{"compound": "Rh(111) on BAs(110) (zinc blende structure)", "method": "ML-r2SCAN+rVV10 with HSE06 band edges", "n-SBH [eV]": 1.55}
{"compound": "Sc2Si2O7(111)/Pb(111) interface", "method": "ML-r2SCAN+rVV10 with HSE06 band edges", "n-SBH [eV]": 2.04}
{"compound": "MgAl2O4(001)/CuAu(101) interface", "method": "ML-r2SCAN+rVV10 with HSE06 band edges", "n-SBH [eV]": 3.62}
{"compound": "GaN(11−20)/Zn(0001) interface", "method": "ML-r2SCAN+rVV10 with HSE06 band edges", "n-SBH [eV]": 1.09}
{"compound": "Al(111) on LaPO4(010) (monazite structure)", "method": "ML-r2SCAN+rVV10 with HSE06 band edges", "n-SBH [eV]": 2.75}
{"compound": "Sn-terminated CaSnO3(010)/Sb(0001) interface", "method": "ML-r2SCAN+rVV10 with HSE06 band edges", "n-SBH [eV]": 1.44}
{"compound": "WO3(010)/TiN(001) interface", "method": "ML-r2SCAN+rVV10 with HSE06 band edges", "n-SBH [eV]": -0.10}
{"compound": "NaTaO3(001)/Pd(001) interface", "method": "ML-r2SCAN+rVV10 with HSE06 band edges", "n-SBH [eV]": 0.81}